Surrogate-model predictions

[ML-predicted r2SCAN+rVV10] P6/mmm LaCu2(0001) on P63/mmc TaS2(0001): work of separation = 2.39 J/m²
[ML-predicted r2SCAN+rVV10] TbAs(100) with a Ni3Sn4(100) overlayer: work of separation = 1.81 J/m²
[ML-predicted r2SCAN+rVV10] HgI2(001) with a tetragonal YSi2(001) overlayer (remark: this method failed a lab check: work of separation): work of separation = 0.36 J/m²
[ML-predicted r2SCAN+rVV10] Cmcm BaPdS2(110) on I41/amd TaBO4(100): work of separation = 0.65 J/m²